Machine-learning estimates for materials that may not exist.

| compound | symmetry | case | functional | remark | result |
|---|---|---|---|---|---|
| cubic titanium(II) hydride (TiH2) | Fm-3m | (110) face | ML-r2SCAN | - | workfunction 3.47 eV |
| AgNbO3/SrHfO3 heterojunction (substrate: BaSn0.5Ge0.5O3(001)) | - | - | an ML model of a dielectric-dependent hybrid + spin-orbit coupling | this method failed a lab check | conduction-band edge of SrHfO3 above that of AgNbO3 2.92 eV |